# Output of a DFT surrogate for known or invented materials (not calculations)

crystal, space group, theory, resistivity at 300 K [μΩ cm]
cubic Ra₅Y₁₀Rh₃O₉, P4̄3m, ML-r²SCAN, 77